ML-r2SCAN shifted to the HSE06 gap gives SrCaLaBiO6 (P-4n2) an absorption coefficient at 589 nm from direct transitions of 0.0 per μm. ML-r2SCAN meta-GGA predicts that glassy Fe72Ni18Si5B5 (at.%) (remark: a learned potential made the glass) has an average bond length of 2.541 angstrom. ML-r2SCAN meta-GGA gives La2 Sn1 Te5 Zn1 (Cmc2_1) an estimated direct band gap deformation potential ∂Eg,dir/∂ln V of 2.06 eV. ML-r2SCAN meta-GGA gives Ge1 Mn18 Si2 V9 (P4/m) a mean atomic volume of 13.2 A^3/atom.